Compound; Symmetry; Method; Predicted energy gap [eV]
TlH3Br4; R-3c; ML-r2SCAN+rVV10; 3.9
La9CoPd2Au3; Cm; ML-DFT (r2SCAN); 0.0